crystal & space group & case & theory & remark & result \\
\hline
cubic Al (110) on a monoclinic ZrO$_{2}$ (11$\bar{1}$) substrate, coincidence cell 2 & - & - & ML-r2SCAN+rVV10 with HSE06 band edges & this method failed a lab check & n-type Schottky barrier 0.9 eV \\
Ti5Ge3 on ZnTe(110) & - & - & ML-r²SCAN & - & specific interfacial energy 0.9 J m-2 \\
AlNiAu$_{2}$ & Fm$\bar{3}$m & (110) facet & an ML model of the study of adsorption in HSE06 (starting from r2SCAN's structures) & - & ΔE_S* (HSE06) -1.3 eV \\
HfLi$_{2}$Te$_{3}$ & Cc & Li diffusion via vacancies, ion charge: 1, path: the easiest & ML-HSE06 on a learned potential's paths & - & activation barrier for hopping 0.4 eV \\